Estimates for ideal, clean interfaces

Formula  Functional  Remark  Work of separation [J/m²]
film of Fm-3m Co(111) on Fm-3m K<sub>2</sub>O(111)  ML-estimated r²SCAN+rVV10  this method failed a lab check: work of separation  0.67